1. Ba6V2Ga4Te2O21 in P1, no. 1: ML-r²SCAN+U me* 9.0 m₀
2. (O2)SbF6 in C2/m, no. 12: ML-r²SCAN+rVV10 me* 18.7 m₀
3. CeO2 in P21/c, no. 14: ML-r²SCAN+rVV10 me* 22.0 m₀
4. NaInSnBr6 in P312: ML-r²SCAN+rVV10 me* 0.59 m₀
5. Ni3ScF9 in Cc: ML-DFT (r2SCAN) me* 24.9 m₀
6. Ba3Y2MoO9 in Immm, no. 71: ML-DFT (r2SCAN) me* 1.48 m₀
7. C32H26F10N2O4 in P-1, no. 2: ML-r²SCAN+rVV10 me* 7.5 m₀
8. Zn2Mo(PO4)2 in P-1, no. 2: ML-r²SCAN+U me* 0.69 m₀
9. FrLi5TaTcN6 in Fmm2, no. 42: ML-DFT (r2SCAN) me* 1.66 m₀
10. Rb4Tl2Ga3Ag9O12 in Cm: ML-DFT (r2SCAN) me* 1.09 m₀
11. MgHg3Te4 in I-42m: ML-r²SCAN+rVV10 me* 0.055 m₀
12. FrK2MgPa2P5 in R-3m: ML-DFT (r2SCAN) me* 3.0 m₀
13. Sm2SiO4S in P21, no. 4: ML-DFT (r2SCAN) me* 1.42 m₀
14. MnSn3(NbO4)4 in Pm, no. 6: ML-r²SCAN+U me* 2.39 m₀
15. Mg2Ga2Se2S3 in P-3m1, no. 164: ML-r²SCAN+rVV10 me* 0.217 m₀
16. Mg2Ga2O5 in P21/c, no. 14: ML-DFT (r2SCAN) me* 0.35 m₀
17. ZnSi2As2Se2 in P-42m, no. 111: ML-r²SCAN+rVV10 me* 0.29 m₀
18. Cs3K2La2Be2In2F21 in P21/m, no. 11: ML-DFT (r2SCAN) me* 0.87 m₀
19. Li4Ge3SiO10 in P1: ML-DFT (r2SCAN) me* 0.54 m₀
20. S2Br2 in P21/c, no. 14: ML-r²SCAN+rVV10 me* 1.99 m₀
21. Tl4GaF7 in C2/m, no. 12: ML-r²SCAN+rVV10 me* 0.65 m₀
22. C4H5N3 in C2/c, no. 15: ML-r²SCAN+rVV10 me* 3.8 m₀
23. Li6Cu4Te5Se15 in P4bm, no. 100: ML-r²SCAN+rVV10 me* 0.68 m₀
24. C8H10N4NiO6Te2 in P-1: ML-r²SCAN+rVV10 me* 4.4 m₀
25. Li2SnV2O6 in I41/amd, no. 141: ML-r²SCAN+U me* 7.5 m₀
26. AgSrBiS3 in P21/m, no. 11: ML-DFT (r2SCAN) me* 0.41 m₀
27. Sr2SbO3Br in P4/nmm, no. 129: ML-r²SCAN+rVV10 me* 0.42 m₀
28. Ba2TiO3F in P4/nmm: ML-r²SCAN+U me* 1.34 m₀
29. Na3Y3HfS8 in R-3m, no. 166: ML-DFT (r2SCAN) me* 0.62 m₀
30. SrMgZn2F8 in P-1: ML-DFT (r2SCAN) me* 0.56 m₀
31. NaVN2 in Fd-3m, no. 227: ML-DFT (r2SCAN) me* 0.45 m₀
32. Cs3NpV2S6 in P-31m, no. 162: ML-DFT (r2SCAN) me* 5.8 m₀